Surrogate-model predictions

ML-predicted HSE06 predicts that a defect pair of a Mn interstitial defect and a substitutional Sb dopant (Mn_i–Sb_Si) in diamond cubic Si (Fd-3m) has an Eb for (Sb_Si-Mn_i)^2+ formed from Sb_Si^+ + Mn_i^+ (positive if bound) of -0.22 eV.
ML-HSE06 predicts that As on Zr's site next to Ge on Zr's site in monoclinic ZrO2 (P21/c) has an Eb for neutral defects (positive if bound) of 0.33 eV.
ML-estimated HSE06 predicts that a defect pair of a W atom occupying a Hf lattice site and a W atom occupying a Hf lattice site (W_Hf–W_Hf) in monoclinic HfO2 has an Eb for neutral defects (positive if bound) of 0.17 eV.
estimated HSE06 gives a defect pair of a C atom occupying an O lattice site and a Be atom occupying a Zn lattice site (C_O–Be_Zn) in wurtzite ZnO (P63mc) an Eb for (Be_Zn-C_O)^+ formed from Be_Zn^0 + C_O^+ (positive if bound) of 0.76 eV.
surrogate HSE06 predicts that a defect pair of a H interstitial defect and a Co interstitial defect (H_i–Co_i) in wurtzite GaN has an Eb for Fermi level in the middle of the gap (positive if bound) of -0.02 eV.
ML-predicted HSE06 predicts that a defect pair of a Mn interstitial defect and a substitutional Bi dopant (Mn_i–Bi_Ge) in diamond-cubic Ge (Fd-3m) has an Eb for (Bi_Ge-Mn_i)^+ formed from Bi_Ge^+ + Mn_i^0 (positive if bound) of 0.15 eV.
ML-estimated HSE06 predicts that Li on W's site next to interstitial Ni in 2H-WSe2 (P63/mmc) has an Eb for (Li_W-Ni_i)^3- formed from Li_W^3- + Ni_i^0 (positive if bound) of 1.5 eV.
ML-predicted HSE06 predicts that Be on C's site next to interstitial Ni in C (Fd-3m) has an Eb for (Be_C-Ni_i)^- formed from Be_C^2- + Ni_i^+ (positive if bound) of 3.77 eV.
estimated HSE06 gives a defect pair of a H atom occupying a C lattice site and a Ge atom occupying a Si lattice site (H_C–Ge_Si) in 3C-SiC (F-43m) an Eb for neutral defects (positive if bound) of 0.35 eV.
ML-HSE06 predicts that P on Si's site next to interstitial N in α-quartz SiO2 (P3221) has an Eb for (P_Si-N_i)^+ formed from P_Si^+ + N_i^0 (positive if bound) of 0.25 eV.
ML-HSE06 predicts that interstitial O next to interstitial O in wurtzite AlN (P63mc) has an Eb for (O_i-O_i)^2- formed from O_i^2- + O_i^0 (positive if bound) of 1.28 eV.
surrogate HSE06 gives a defect pair of a F interstitial defect and a C atom occupying a N lattice site (F_i–C_N) in c-BN an Eb for (C_N-F_i)^2+ formed from C_N^+ + F_i^+ (positive if bound) of 1.98 eV.
ML-predicted HSE06 gives a defect pair of a Ta atom occupying a Sn lattice site and a Mg atom occupying a Sn lattice site (Ta_Sn–Mg_Sn) in rutile SnO2 (P42/mnm) an Eb for (Mg_Sn-Ta_Sn)^0 formed from Mg_Sn^- + Ta_Sn^+ (positive if bound) of 0.94 eV.
ML-estimated HSE06 gives a defect pair of a Li atom occupying a Mg lattice site and a Be atom occupying a Mg lattice site (Li_Mg–Be_Mg) in B1 MgO an Eb for Fermi level in the middle of the gap (positive if bound) of 0.24 eV.
surrogate HSE06 predicts that a defect pair of a Si atom occupying a Hf lattice site and a P atom occupying a Hf lattice site (Si_Hf–P_Hf) in HfZrO4 (Pc) (compositionally ordered alloy) has an Eb for (P_Hf-Si_Hf)^+ formed from P_Hf^+ + Si_Hf^0 (positive if bound) of 0.94 eV.
estimated HSE06 gives a defect pair of a Ta atom occupying a Sn lattice site and an In atom occupying a Sn lattice site (Ta_Sn–In_Sn) in α-SnO (P4/nmm) an Eb for (In_Sn-Ta_Sn)^0 formed from In_Sn^- + Ta_Sn^+ (positive if bound) of 0.26 eV.